Surrogate-model predictions for real and hypothetical materials (not calculations).

Formula  Symmetry  Method  Remark  Result
trigonal yttrium gold selenide (YAuSe2)  P3m1, No. 156  ML-r2SCAN meta-GGA  -  estimated band gap 0.99 eV
rhombohedral potassium thallium aluminum chloride (KTlAl2Cl8)  R-3, No. 148  ML-r2SCAN+rVV10  -  hole mass 7.2 m_e
Ti3NbN2  Cmcm  ML-r2SCAN meta-GGA  -  phonon-limited resistivity at 300 K 26.2 μΩ cm
Zn0.8125Mg0.1875Se0.4375Te0.5625/In0.25Al0.75Sb heterojunction, (001) orientation, at the in-plane lattice constant of GaSb  -  ML-HSE06 + SOC  this method failed a lab check  hole barrier from the first layer into the second -0.89 eV